# Estimates from a network trained on simulations for possibly hypothetical materials (not calculations)

We ran ML-r2SCAN meta-GGA on bismuth metasilicate (Bi2SiO5) [Pnma] and found that its hole mass is 1.63 m_e.

When amorphous Si64Hf33Sr3 oxynitride with 47% N is calculated with ML-r²SCAN with HSE06's shift (remark: a learned potential made the glass; this method failed a lab check), the predicted Tauc gap is 4.11 eV.

We ran ML-HSE06 hybrid DFT on Si_Al in Al22GdO34 [P-1] (remark: further charges may be stable) and found that its transition level above valence band (+1/0) is 1.91 eV.

When a film of HfSi2 on GaN(0001) is calculated with ML-r2SCAN meta-GGA, the interface energy is 0.32 J/m².

We ran ML-r2SCAN meta-GGA on a Bi3Co gate electrode on a-HfO2 (remark: a learned potential made the glass; this method failed a lab check) and found that its effective work function is 4.39 eV.

When Al2CuAgO4 [C2/c] is calculated with ML-r²SCAN+rVV10, the formation energy is -2.29 eV per atom.

When P21/c Pd7Se2(10-1) on Pm-3m Ca3SnO(110) is calculated with ML-r²SCAN+rVV10 (remark: this method failed a lab check), the work of separation is 2.16 J/m².

When Pm-3m MgPd(111) on Pm-3m ScAl3(100) is calculated with ML-r²SCAN+rVV10 (remark: this method failed a lab check), the work of separation is 3.04 J/m².

When monolayer MoSSe (S side down) on Al(111) is calculated with ML-r²SCAN+rVV10 with HSE06 band edges (remark: this method failed a lab check), the electron barrier is 0.28 eV.

When amorphous Si47Ag29Ba24 oxide is calculated with ML-r2SCAN meta-GGA (remark: a learned potential made the glass), the static dielectric constant is 10.1.

We ran ML-r2SCAN meta-GGA on Ir/Zr site exchange in Ir3Zr [Pm-3m] (charge: 0) and found that its energy to exchange two nearby atoms is 3.43 eV.

When Ti3Al2MgO10 [P-1] is calculated with ML-HSE06 hybrid DFT, the predicted band gap is 4.44 eV.